Surrogate-model predictions

ML-predicted r2SCAN+rVV10 run on CaSe(100) deposited on GeF2(100) finished: work of separation = 0.55 J/m²
ML-predicted r2SCAN+rVV10 run on Sb(0001) deposited on TiW(111) [bcc (111)] finished: work of separation = 3.08 J/m²